Rough figures, taken from calculations and perturbed at random

Task: estimate the approximate HSE result for N on O's site next to Si on Hf's site in monoclinic HfO2 (P21/c) (remark: some electrons of N_O–Si_Hf(-3) may be the host's own; some electrons of Si_Hf(-2) may be the host's own).
Answer: binding energy (positive if they attract) (Fermi level at the conduction band's bottom) -0.32 eV